These calculated values have been blurred a little, so none is exact.

For the migration barrier (in all three dimensions) of diffusion of the Ca_{In}-v_{In} complex in bixbyite In₂O₃ (charge state -4) (remark: The guest and the vacancy have formal charges of one sign, so they may repel, and be kept together only by the definition), approximate r2SCAN yields about 2.3 eV.
In the approximate HSE06 description of Cl migration by the vacancy mechanism in CdTe (F-43m, zinc-blende, on Te's site, paired with a vacancy of Te, charge +3) (remark: The guest and the vacancy have formal charges of one sign, so they may repel, and be kept together only by the definition; The lowest form's or the saddle's largest moves, in the smaller cell and then in HSE06, add up to over 0.8 Å, so HSE06's value is less sure), the migration barrier (in all three dimensions) is 1.45 eV.
As for Al migration by the vacancy mechanism in GaAs (F-43m, zinc-blende, on Ga's site, paired with a vacancy of Ga, charge -3), the migration barrier (in all three dimensions) with approximate HSE06 comes out at about 1.49 eV.
The entry for interstitial Ga diffusion in zircon-type HfSiO₄ (charge state +3) records the approximate r2SCAN migration barrier (along [0 0 1]) as about 0.39 eV.
Question: For Zr migration by the interstitial mechanism in BeO (P63mc, wurtzite, charge +4) (remark: In r2SCAN a form with the displaced host atom further from the guest, or the host further rearranged, lies up to 0.1 eV below the lowest compact form), what is the migration barrier (in all three dimensions) in approximate r2SCAN? Answer: 1.81 eV.
What does approximate r2SCAN give for the migration barrier (in all three dimensions) of diffusion of the O_{N}-v_{N} complex in rock-salt ZrN? about 2.59 eV.
Property: migration barrier (in all three dimensions); system: diffusion of the O_{Ge}-v_{Ge} complex in Ge (charge state 0) (remark: At the lowest form or the saddle a carrier is only weakly bound, and spreads over much of the supercell); approximate r2SCAN value: 1.21 eV.
Approximate HSE06 | Ge migration by the interstitial mechanism in ZnO (P63mc, wurtzite, charge +2) (remark: In r2SCAN a form with the displaced host atom further from the guest, or the host further rearranged, lies up to 0.3 eV below the lowest compact form) | migration barrier (within the (0 0 1) plane) | 0.8 eV
System: Sn migration by the interstitial mechanism in In2O3 (Ia-3, bixbyite, charge +4) (remark: In r2SCAN a form with the displaced host atom further from the guest, or the host further rearranged, lies up to 0.9 eV below the lowest compact form; The r2SCAN search in 320 sites also met a path whose top is at only about 1.4 eV; The lowest form's or the saddle's largest moves, in the smaller cell and then in HSE06, add up to over 0.8 Å, so HSE06's value is less sure); functional: approximate HSE06; migration barrier (in all three dimensions): about 1.7 eV.
The migration barrier (in all three dimensions) obtained with approximate r2SCAN for diffusion of the P_{N}-v_{N} complex in rock-salt ZrN is about 3.9 eV.
